These calculated values have been blurred a little, so none is exact.

For a-Ti0.50(Si,Ge)0.50/Si0.5Ge0.5 contact sample #21 with Si-site As (plane 1, site #4, neighbors 3 × Ti, 1 × Ge, 2 × Si), we find the approximate r²SCAN (VASP, relaxed) electron injection barrier shift to be about -0.20 eV.
Next is the (C_{O} + N_{O}) complex in ferroelectric orthorhombic HfO2, where approximate DFT-HSE06 puts the binding energy of the complex (neutral pair from neutral constituents, positive means attraction) at about 2.9 eV.
The approximate DFT-HSE06 number for the binding energy of the complex (Li_{Zn}[-1] + Mg_{Zn}[0] ⇌ (Li_{Zn}-Mg_{Zn})[-1], positive means attraction) of Li on Zn's site next to Mg on Zn's site in InGaZnO4 (P2/m, an ordered alloy) is 0.06 eV.
With exchange and correlation described by approximate DFT-HSE06, the binding energy of the complex (neutral pair from neutral constituents, positive means attraction) for the (Te_{Si} + F_{i}) complex in diamond cubic Si (Fd-3m) is about 1.6 eV.
Here the impurity segregation energy (interface minus bulk GaAs) for Sc in place of Al or Ga at the interface of Al0.5Ga0.5As on GaAs(001) (1.56×10¹⁴ per cm²) is given by approximate DFT-HSE06 as about -0.08 eV.
The entry for the (Si_{Y} + Zr_{Y}) complex in cubic Y2O3 records the approximate DFT-r2SCAN binding energy of the complex (Si_{Y}[-1] + Zr_{Y}[+1] ⇌ (Si_{Y}-Zr_{Y})[0], positive means attraction) as about 0.55 eV.
For a film of TaGe2 on Ga2AsP(110) (remark: this method failed a lab check: a barrier's change between two contacts on one III–V crystal; this method failed a lab check: a barrier's change between two nitrides or other such compounds on Si or Ge), approximate r²SCAN with HSE06 band edges gives the barrier height ΦBp as about 0.74 eV.
The E_seg relative to the bulk obtained with approximate r²SCAN (VASP, relaxed) for B for Si in plane 5 (site 1, with 4 Si as neighbours) at a contact of amorphous Ti0.50Si0.50 on Si, sample 13 is about -0.49 eV.
The short answer is that the approximate DFT-HSE06 metastable (0/-1) acceptor level below the conduction band for B on Si's site next to P on Si's site in α-quartz SiO2 (P3221) is about 0.32 eV.
Turning to vacancy-mediated Nb diffusion on the Ir sublattice in fcc Ir (Fm-3m), the approximate DFT-r2SCAN Arrhenius activation energy for diffusion amounts to about 4.1 eV.
Question: For a Σ11(332) grain boundary in Rh, second form, with C in hole 1 and H in hole 2 and S for its roomy atom and C for its tight atom, what is the per-defect segregation energy in approximate r²SCAN (Ansatz, on a learned potential's structure, mesh ang: 45)? Answer: -0.25 eV.
For the (Ca_{Hf} + La_{Hf}) complex in monoclinic HfO2, the metastable (-2/-3) triple acceptor level above the valence band at the approximate DFT-HSE06 level of theory is about 1.60 eV.
